| formula | symmetry | theory | modulus of elasticity in shear [GPa] |
|---|---|---|---|
| tetragonal SnHgNa2S4 | No. 82 | ML-r²SCAN+rVV10 | 8 |
| tetragonal Fe4TaBa2O9 | No. 123 | ML-DFT-r2SCAN | 70 |
| monoclinic NbScGd2CaO8 | No. 11 | ML-DFT-r2SCAN | 82 |
| orthorhombic RhNb4 | No. 69 | ML-DFT-r2SCAN | 60 |